Values estimated by a neural network for possibly hypothetical materials (not calculations)

Calculations on Na3Ca2SbO6 [P2, monoclinic] with ML-HSE06, on the structure from PBE0 yield an electronic contribution to the relative permittivity at the HSE06 level of 2.99.
With ML-r2SCAN, we obtain for a (30-32)-oriented Hf6Fe5Ge4Sb18 surface [P6/mmm, hexagonal] a work function Φ of 4.47 eV.